Surrogate-model predictions

crystal  case  functional  remark  ε(0/-1) measured down from the conduction band edge [eV]
m-HfO2  Cd_Hf-Nb_Hf complex  ML-predicted HSE06  shallow levels aren't counted  4.76